Within ML-r2SCAN+rVV10, cubic Be₃As₂ in Ia-3 is found to have a cohesive energy of 3.71 eV/atom.
CaTa24Mo7 in Fmmm was studied in ML-r²SCAN, where its cohesive energy equals 7.35 eV/atom.
Within ML-r²SCAN, monoclinic Cu₄CoGe₂S₇ in C2 is found to have a cohesive energy of 3.91 eV/atom.
monoclinic TeTiGa in C2/m was studied in ML-r²SCAN, where its cohesive energy equals 3.84 eV/atom.
Within ML-r²SCAN, InRh5Ga4 in Pmmm is found to have a cohesive energy of 4.75 eV/atom.
rhombohedral Sr₃Al in R3 was studied in ML-r²SCAN, where its cohesive energy equals 2.27 eV/atom.
Within ML-r²SCAN, triclinic Zn₅Fe₅GaGeSe₁₆ in P1 is found to have a cohesive energy of 3.31 eV/atom.
tetragonal ORhPd₂B in P4/mmm was studied in ML-r²SCAN, where its cohesive energy equals 5.07 eV/atom.